Estimates, from a fitted model

For each compound: ML-estimated maximum zone-centre phonon frequency [cm⁻¹]; ML-estimated total thermal conductivity [W/(m K)]; ML-estimated atomic volume [Å³]
Sc0.4Tb1.6TeO2 = 537 3.3 18.80
CaFe₃Ge₂HO₉ = 1393 2.4 11.17
Cs₀.₈₅Tl₀.₁₅CoCl₃ = 312 0.74 27.7
Pb₀.₃₂Al₀.₀₈Sn₀.₄In₀.₂Te = 109 0.64 32.0
ScH4C6Br2N2 = 3338 2.6 15.14
Cs₂As₂Cl₆ = 349 0.50 31.9
EuH₂CClO₃ = 2608 2.0 12.67
Nd2O2.85S0.15 = 531 2.7 16.37
Rb₃GeSbBr₈ = 232 0.31 35.8
Pr₃MgO = 295 19 25.4
Hf₀.₈₅Dy₀.₁₅C₀.₉₈ = 634 24 13.15
Tm3La5O12 = 598 3.0 16.20
Tb₃Ni₂Ag₂O₃F₉ = 679 1.3 12.79
HoVMoO₇ = 1013 2.2 14.23
Nd₂Se₅ = 225 2.7 24.7
Ba₁₁Zn₃N₈ = 547 1.2 25.7
LuSbSe (Pnma) = 189 8 24.3
RbPdH2PO5 = 2348 2.3 13.48
Pb₃O = 198 12 25.0
Sn₀.₀₅As₀.₉₅ = 274 2.6 23.4
rubidium silver bismuth chloride = 276 0.43 30.5
Mg0.92Fe0.08O = 523 10 9.49
KBi3O5 = 636 1.5 18.30
bromine trichloride = 463 1.1 28.9
Sc2ZnO4 (I41/amd) = 666 8 11.79
Mg2As1.63P0.37O7 = 1105 3.8 11.65
Na3Pr3Mg4P4O20 = 1081 2.3 11.63
NiBi₂ = 179 18 23.3
LiNi₆P₄ = 473 16 12.07
MgFe₂Se₃ = 302 2.7 20.9
Zn₄SeO₃ = 500 7.6 14.26
CuCrAs2S6 = 450 1.7 20.3